Properties predicted by machine learning for materials that may not exist (not calculations):

ML-r²SCAN+rVV10 predicts that MoO2F2·H2O [Pmn2_1, #31] has a hole eff. mass of 5.4 m₀.
ML-DFT (r2SCAN) gives the Cr3Al/a-SiO2 interface (remark: a learned potential made the glass) an unrelaxed W_sep of 0.97 J/m².
ML-DFT (r2SCAN) gives LiAgAt2 [P3m1] a hole eff. mass of 1.09 m₀.
ML-DFT (r2SCAN) predicts that the (0001) surface of LaScGa6B6Te8 [P-3] has a work function φ of 4.83 eV.